Compound, Space group, Theory, Result
intermetallic Ni3Zn5, "P21/c, No. 14", ML-r2SCAN, intensity reflection coefficient at 650 nm 57.2 %
Ti6In2Te (titanium indium telluride), "P-62m, No. 189", ML-r2SCAN, ε_2 at 633 nm 18.2
MnNi6Se7SBr3, "Cmcm, No. 63", ML-r2SCAN+rVV10, magnetization M 0.001 Bohr magnetons per atom
Mo3VGa2N2 (molybdenum vanadium gallium nitride), "P3m1, No. 156", ML-r2SCAN, largest spin magnetic moment in an atom-centered sphere 0.84 μ_B
BaBeS2, P4/nmm, ML-r2SCAN shifted to the HSE06 gap, α_direct at λ = 589 nm 0.0 per μm
HfGe2N4, Pnma, ML-r2SCAN, 66 component of the elastic stiffness tensor in Voigt notation 109.9 GPa
CsNaSiO3, "P-1, No. 2", ML-r2SCAN+rVV10 shifted to the HSE06 gap, long-wavelength limit of the optical refractive index n_∞ 1.62
VOPt, "Pmmn, No. 59", ML-r2SCAN, volume-normalized absorption cross section of a small nanosphere in water (700–1350 nm) 4.52 μm²/μm³
intermetallic Cu6Zn2Ga, "C2/m, No. 12", ML-r2SCAN, lightness in the CIE L*a*b* color space 84.4
"Fd-3m Si (100)/R-3m CdCN2 (01-12), coincidence cell 2", -, ML-r2SCAN+rVV10, shortest interatomic distance across the interface 1.80 Å
Ti3PdC2 (titanium palladium carbide), "P63/mmc, No. 194", ML-r2SCAN, maximum Drude plasma frequency 4.00 eV
Ge4H2CoN2O5S, "P21, No. 4", ML-r2SCAN+rVV10, calculated density 3.92 g cm⁻³